None of the values below was calculated or measured; each is a machine-learned estimate of what the named method would yield. Some random noise has been added.

Our surrogate HSE06 estimate of the neutral-pair binding energy (positive when the pair is more stable than its separate neutral parts) for the nearest-neighbour pair of an extra S atom between lattice sites and one Na atom in an interstitial position in SiGe, ordered as zinc blende (the real alloy is random) is 0.8 eV.
Using surrogate HSE06, we find that the neutral-state binding energy for Hf occupying one Si site next to a single Cr interstitial in SiGe, ordered as zinc blende (the real alloy is random) is 1.33 eV.
With surrogate HSE06, the interstitial trapping energy (energy before capture minus energy after, neutral charge states throughout) for the C3V complex in Ge with one Co atom in an interstitial position attached is 2.6 eV.
The pair binding energy that surrogate HSE06 assigns to substitutional Co as a nearest neighbour of a single Ni interstitial in germanium (remark: all defects neutral) is 1.3 eV.
Modelling the Br_Ge substitutional defect immediately neighbouring a single W atom replacing Ge in germanium with surrogate HSE06, one finds that the binding energy (separated minus paired, all defects neutral) is about 1.69 eV.
According to surrogate HSE06, the total cluster binding energy for a complex of one vacancy and two As and two Ga on adjoining lattice sites in Ge (remark: all defects neutral) equals about 4.1 eV.
For the defect in silicon made by adding the Ti interstitial to the S4V cluster, the incremental binding energy (separate cluster and interstitial minus the combined complex, all neutral) at the surrogate HSE06 level of theory is about 0.64 eV.
What does surrogate HSE06 give for the binding energy of one Fe atom in an interstitial position captured by the Si vacancy in SiGe, ordered as zinc blende (the real alloy is random) (remark: all defects neutral)? 2.9 eV.
For an extra Ta atom between lattice sites trapped by a vacant site bordered by one Sb in substitutional positions in silicon, the interstitial detachment energy (cost of moving the added interstitial far from the cluster, all species neutral) expected from surrogate HSE06 is about 3.2 eV.
For a system consisting of germanium containing Zn at an interstitial site attached to a monovacancy with three As substituted in its first shell (remark: all defects neutral), the surrogate HSE06 interstitial trapping energy is about 4.01 eV.
Note that the surrogate HSE06 defect-pair binding energy (all species neutral, positive for attraction) for silicon with vanadium on the Si sublattice sitting right next to a substitutional P atom is 1.52 eV.
For Sn on a host lattice site next to the Au interstitial in silicon, surrogate HSE06 gives the neutral binding energy (referenced to the two isolated neutral defects, positive if pairing is favoured) as 0.3 eV.
Surrogate HSE06 neutral-pair binding energy for Pt at a site normally held by Ge paired with interstitial H at nearest-neighbour distance in SiGe (F-43m): 2.21 eV.
In this work, the binding energy (neutral pair relative to its separate neutral parts, positive if bound) for the nearest-neighbour pair of Ba substituting for Ge and the Ni_i defect in Ge at the surrogate HSE06 level is 2.0 eV.
Checked the surrogate HSE06 neutral binding energy (referenced to the two isolated neutral defects, positive if pairing is favoured) for the Ta_i defect as a nearest neighbour of the Be-on-Si substitution in SiGe, ordered as zinc blende (the real alloy is random) and got 2.2 eV.
For a system consisting of Ca at a site normally held by Si and Ru substituting for Si on neighbouring sites in silicon, the surrogate HSE06 binding energy (energy released when two neutral defects form a neutral pair) is about 2.1 eV.
Going by surrogate HSE06, the total binding energy for a single C2As2V defect in Ge (Fd-3m) (remark: all defects neutral) should be about 3.8 eV.
The surrogate HSE06 data give the full dissociation energy (cost of separating the cluster into a vacancy and individual dopants, all neutral) for a vacancy with three Sn on neighbouring lattice sites in Si (Fd-3m) as 2.71 eV.
